Approximate values: calculated results with some random noise added.

According to approximate r2SCAN, the activation barrier for 3D migration (upper bound) for Mo migration by the interstitial mechanism in BeO (P63mc, wurtzite, charge +2, unpaired electrons: 2) equals about 1.5 eV.
Within the approximate r2SCAN approximation, the activation barrier for 3D migration (upper bound) for oxygen interstitial migration in hcp Ru (P6$_{3}$/mmc) takes the value about 1.36 eV.
For reference, the approximate r2SCAN upper bound on the migration barrier in the (0 1 0) plane for platinum interstitial migration in ordered ferroelectric Hf$_{0.5}$Zr$_{0.5}$O$_{2}$ (Pc, charge state 0) is about 0.66 eV.
Checked the approximate r2SCAN activation barrier for 3D migration (upper bound) for carbon interstitial migration in hexagonal BN (P6$_{3}$/mmc, charge state 0, unpaired electrons: 2) and got 2.53 eV.
We consider diffusion of oxygen-site carbon via oxygen vacancies in zircon-type HfSiO$_{4}$ (I4$_{1}$/amd, charge state 0) (remark: In r2SCAN a form with the empty site further from the guest, or the host further rearranged, lies up to 0.8 eV below the lowest compact form), for which the approximate r2SCAN activation barrier for 3D migration (upper bound) is 2.08 eV.
For the activation barrier for 3D migration (upper bound) of Hf migration by the interstitial mechanism in ZnO (P63mc, wurtzite, charge +4), approximate r2SCAN yields 2.35 eV.
Property: activation barrier for 3D migration (upper bound); system: diffusion of oxygen-site nitrogen via oxygen vacancies in garnet Y$_{3}$Al$_{5}$O$_{12}$ (Ia$\bar{3}$d, charge state -1) (remark: At the highest saddle the closed shell isn't the lowest electronic state); approximate r2SCAN value: 3.65 eV.
